Machine-learning estimates, not calculations

We ran ML-predicted r2SCAN+rVV10 on platinum(100) (Fm-3m) deposited on lead bromide (001) (Pnma) (remark: this method failed a lab check: work of separation) and found that its work per unit area to separate the interface into two free surfaces is 1.04 J m⁻².

When Fm-3m HoS(100) on I-4 ZnIn2Te4(001) is calculated with ML-predicted r2SCAN+rVV10 (remark: this method failed a lab check: work of separation), the work per unit area to separate the interface into two free surfaces is 0.91 J m⁻².